Machine-learning estimates, not calculations

compound, functional, remark, work of separation [J/m²]
Ca(001) in contact with Li2SiO3(100), ML-predicted r2SCAN+rVV10, this method failed a lab check: a work of adhesion's change between two substrates, 0.6